amorphous Ga19S28Se33Te20 was studied in ML-r²SCAN with HSE06's shift (remark: a learned potential made the glass; this method failed a lab check), where its estimated Eg (Tauc) equals 0.94 eV.
amorphous SiO2-SnO2-WO3 (39 mol% SnO2 and 17 mol% WO3, balance SiO2) was studied in ML-r²SCAN with HSE06's shift (remark: a learned potential made the glass; this method failed a lab check), where its estimated Eg (Tauc) equals 4.12 eV.